Estimates for ideal, clean interfaces

- Fm-3m ceria(110) deposited on I4$_{1}$/a barium molybdate (001): ML-predicted r2SCAN+rVV10 work of separation 0.76 J/m²
- Pm-3m ScPt$_{3}$(111) deposited on Pbcn magnesium niobate (010): ML-predicted r2SCAN+rVV10 (remark: this method failed a lab check: work of separation) work of separation 1.68 J/m²
- Pm-3n niobium-tin(110) deposited on R-3 Mo$_{3}$Te$_{4}$(10-11): ML-predicted r2SCAN+rVV10 work of separation 2.34 J/m²
- Cmcm CsCuO(110) deposited on Fd-3m zinc gallate (111): ML-predicted r2SCAN+rVV10 work of separation 1.7 J/m²
- R-3m RbDyO$_{2}$(0001) deposited on Fm-3m rubidium hexachlorostannate (111): ML-predicted r2SCAN+rVV10 work of separation 0.31 J/m²
- Fm-3m barium telluride (100) deposited on P-3m1 lanthanum oxyselenide (0001): ML-predicted r2SCAN+rVV10 work of separation 0.51 J/m²
- I41/amd MoB(001) on Pm-3m Ti3AlC(100): ML-predicted r2SCAN+rVV10 work of separation 4.21 J/m²
- Fm-3m Ag(110) on I4/mmm La2BiO2(101): ML-predicted r2SCAN+rVV10 work of separation 1.22 J/m²
- R-3m PtCoO$_{2}$(0001) deposited on P6/mmm niobium diboride (0001): ML-predicted r2SCAN+rVV10 work of separation 7.21 J/m²
- I4/mcm Ir$_{3}$Si(001) deposited on Pnna GeAsSe(001): ML-predicted r2SCAN+rVV10 (remark: this method failed a lab check: work of separation) work of separation 2.07 J/m²
- I4/mcm Ir$_{3}$Si(001) deposited on P2$_{1}$/m niobium triselenide (001): ML-predicted r2SCAN+rVV10 work of separation 2.04 J/m²
- R-3m Pt$_{3}$Te$_{4}$(0001) deposited on R-3c titanium(III) oxide (0001): ML-predicted r2SCAN+rVV10 work of separation 1.38 J/m²
- P63/mmc Co(10-10) on Cmcm SrSn(001): ML-predicted r2SCAN+rVV10 work of separation 1.84 J/m²
- rhodium(111) on an orthorhombic perovskite-type lanthanum indate (010) substrate: ML-predicted r2SCAN+rVV10 (remark: this method failed a lab check: a work of adhesion's change between two substrates) work of separation 2.17 J/m²
- Pbca hafnium oxide (011) deposited on P4/mbm potassium tetrafluoroaluminate (102): ML-predicted r2SCAN+rVV10 work of separation 0.82 J/m²
- Fd-3m LuIr2(110) on R-3m SrZrN2(10-14): ML-predicted r2SCAN+rVV10 (remark: this method failed a lab check: work of separation) work of separation 2.72 J/m²
- Os(0001) on GaPO4(01−12) (berlinite structure): ML-predicted r2SCAN+rVV10 (remark: this method failed a lab check: a work of adhesion's change between two substrates) work of separation 1.31 J/m²
- I4/mcm Zr$_{2}$Ni(101) deposited on I-42m Cu$_{2}$HgGeS$_{4}$(110): ML-predicted r2SCAN+rVV10 (remark: this method failed a lab check: work of separation) work of separation 3.09 J/m²
- Pm-3m praseodymium hexaboride (111) deposited on P6$_{3}$/mmc Zr$_{2}$InN(0001): ML-predicted r2SCAN+rVV10 work of separation 3.61 J/m²
- F-43m copper(I) chloride (100) deposited on Fm-3m lanthanum nitride (100): ML-predicted r2SCAN+rVV10 work of separation 1.46 J/m²
- Fd-3m LaNi2(111) on P21/c Co2Al9(001): ML-predicted r2SCAN+rVV10 work of separation 2.55 J/m²
- I4/mmm indium(110) deposited on I4/m Nb$_{4}$N$_{5}$(001): ML-predicted r2SCAN+rVV10 work of separation 1.04 J/m²
- P63/mmc Cd(10-10) on I-42d ZnCN2(100): ML-predicted r2SCAN+rVV10 (remark: this method failed a lab check: work of separation) work of separation 0.4 J/m²
- F-43m TiPtGe(110) deposited on C2/c Ba$_{2}$ZnO$_{3}$(001): ML-predicted r2SCAN+rVV10 work of separation 1.86 J/m²